Estimates only: a machine-learned model predicted what each named method would give, and no value below is a calculation or measurement. Some random noise has been added.

What does ML-r2SCAN give for the relaxed separation work of a film of Mg(0001) on B-ended aluminium diboride-type VB2(0001) with 0.92 ML of H at the interface (remark: not checked against measurements)? 0.8 J/m².
For the Cr(110)/matlockite-type LaOBr(001) interface after the addition of O at 0.44 monolayer coverage (remark: not checked against measurements), the impurity-modified work of separation expected from ML-r2SCAN is 0.20 J/m2.
Note that the ML-r2SCAN+rVV10 film-substrate work of separation (including relaxation, with the impurity remaining on the surface where it is more stable) for the interface between Pt(001) and O-ended PdCoO2(0001) (delafossite structure) containing 6.1e14 atoms/cm² of Al (remark: this method has passed no lab check, and failed one on pairs that react) is 4.3 J/m2.
Within the ML-r2SCAN+rVV10 approximation, the relaxed work of separation (cost per unit area of detaching the film, with the impurity on the more favourable face) for a film of Nb(110) on HfSi(210) (FeB structure) with 0.29 ML of C at the interface (remark: this method has passed no lab check, and failed one on pairs that react) takes the value 3.7 J/m2.
The ML-r2SCAN result for the separation energy per unit area (after relaxation, impurity kept on the side that minimizes the energy) of the interface between TiAl(101) and IrO2(100) (rutile structure) containing 7.1 atoms of O per square nanometre (remark: not checked against measurements) is 4.1 J/m².
ML-r2SCAN predicts the relaxed interfacial work of separation for Mo(110) on tetragonal zirconia-type HfO2(101) with an amount of H equivalent to 1/4 ML trapped beneath the film (remark: not checked against measurements) to be about 0.9 J/m2.
Our ML-r2SCAN+rVV10 estimate of the relaxed separation work for α-cristobalite-type SiO2(101) covered first with S at a coverage of 1/3 ML and then with W(110) (remark: this method failed a lab check: a work of adhesion's change between two substrates) is 0.4 J/m².
Note that the ML-r2SCAN+rVV10 relaxed separation work (lower of the values for leaving the impurity on the film or on the substrate) for Pd2Si(11-21) (Fe2P structure) covered first with H impurities at 5.6e14 cm⁻² and then with Ag(111) (remark: this method has passed no lab check, and failed one on pairs that react) is about 1.8 J/m2.
In ML-r2SCAN, the relaxed work of separation associated with Ag(111) bonded to anti-rutile-type Ti2N(101) with 5.3 atoms of H per square nanometre in between (remark: not checked against measurements) is 1.3 J/m².
Turning to Ag(111) deposited over a sheet density of 7.2e14 Si atoms per cm² on B-ended aluminium diboride-type TiB2(0001) (remark: not checked against measurements), the ML-r2SCAN work of separation after relaxation amounts to 1.3 J/m².
Modelling a film of Tl(0001) on antifluorite-type Na2O(111) with S at a coverage of 1/3 ML at the interface (remark: not checked against measurements) with ML-r2SCAN, one finds that the relaxed work of separation is 0.6 J/m2.
The ML-r2SCAN+rVV10 functional places the work of separation for Sr(111) deposited over Zr at 1.71 monolayer coverage on Ta-ended ε-Fe2N-type Ta2N(10-11) (remark: this method has passed no lab check, and failed one on pairs that react) at 1.35 J/m2.
For the Ru(0001)-on-Ni2B(101) (CuAl2 structure) interface carrying a sheet density of 9.4e14 H atoms per cm² (remark: this method has passed no lab check, and failed one on pairs that react), the relaxed work of separation (impurity left on the energetically preferred surface) expected from ML-r2SCAN+rVV10 is 3.5 J/m2.
For reference, the ML-r2SCAN interfacial work of separation (both surfaces relaxed, impurity retained by the one that binds it more strongly) for Ti-ended 211 MAX-type Ti2AlN(0001) covered first with 1/3 ML of Zr and then with Tl(0001) (remark: not checked against measurements) is 2.4 J/m².
